Si15H10TlClO4 (P21) was studied in ML-r²SCAN+rVV10, where its m_h* equals 1.53 m_0. Within ML-r²SCAN+rVV10, potassium yttrium holmium telluride (K4YHo3Te8) (R-3m) is found to have a m_h* of 0.51 m_0. LaCuOS (P21) was studied in ML-r²SCAN+rVV10, where its m_h* equals 1.46 m_0. AgGa2AsSe2 (I-4m2) was studied in ML-HSE06 with spin-orbit coupling where it matters, averaged at 300 K, over all directions, where its average hole effective mass (HSE06) equals 0.58 m_0. MnCr2B2Se2O10 (Pm) was studied in ML-r²SCAN+U, where its m_h* equals 6.9 m_0. Ag2HgSnSe2S2 (C2) was studied in ML-r²SCAN+rVV10, where its m_h* equals 0.82 m_0. Within ML-r2SCAN, lanthanum magnesium tantalum oxide (LaMg2TaO6) (P2_1) is found to have a m_h* of 4.7 m_0. rubidium uranium oxide (Rb4U3O10) (Cm) was studied in ML-r²SCAN+U, where its m_h* equals 30.4 m_0. Within ML-r²SCAN+U, barium manganese tungsten oxide (Ba2MnWO6) (C2/m) is found to have a m_h* of 6.2 m_0. Within ML-r2SCAN, CuTi2O2(VO4)2 (P2_1/c) is found to have a m_h* of 13.6 m_0. Li4Sc3Ge3O12I (P-43n) was studied in ML-r2SCAN, where its m_h* equals 22.5 m_0. magnesium tantalum copper fluoride (Mg3TaCu2F18) (R-3) was studied in ML-r2SCAN, where its m_h* equals 18.4 m_0. Within ML-r2SCAN, potassium beryllium oxide (K4BeO3) (P-1) is found to have a m_h* of 15.8 m_0. ScAl2CrS6 (C2/c) was studied in ML-r2SCAN, where its m_h* equals 1.52 m_0. Within ML-r2SCAN, cadmium magnesium strontium fluoride (Cd2MgSrF8) (Cmmm) is found to have a m_h* of 4.3 m_0. Within ML-r2SCAN, Sr4PtSi2O10 (Cmce) is found to have a m_h* of 4.4 m_0. Li2Ti3Sn2Pb3O14 (P-1) was studied in ML-r2SCAN, where its m_h* equals 1.54 m_0. C13H13O5PW (P-1) was studied in ML-r²SCAN+rVV10, where its m_h* equals 13.9 m_0. Within ML-r2SCAN, YAgSnSe3 (Cmcm) is found to have a m_h* of 0.67 m_0. Within ML-r²SCAN+rVV10, B14H13Br3O6 (R-3m) is found to have a m_h* of 5.5 m_0. C14H18O10Se2 (P-1) was studied in ML-r²SCAN+rVV10, where its m_h* equals 5.4 m_0. Within ML-HSE06 with spin-orbit coupling where it matters, averaged at 300 K, over all directions, GdLuS3 (Cmcm) is found to have an average hole effective mass (HSE06) of 0.65 m_0. H28C23N10 (C2) was studied in ML-HSE06 with spin-orbit coupling where it matters, averaged at 300 K, where its average hole effective mass (HSE06) equals 8.3 m_0. Within ML-r2SCAN, sodium magnesium uranium sulfide (Na3Mg2US6) (C2/m) is found to have a m_h* of 21.0 m_0.